Surrogate-model predictions for possibly hypothetical materials (not calculations).

glassy Ta₀.₆₃Si₀.₂₃Hf₀.₁₄O₂.₃₁ / ML-r2SCAN+rVV10 (remark: a learned potential made the glass) / density 6.50 g/cm³
CaZn₃O₄ [Cm], Si dopant on a Zn site / ML-HSE06 hybrid DFT (remark: further charges may be stable) / transition level above valence band (+1/0) 3.04 eV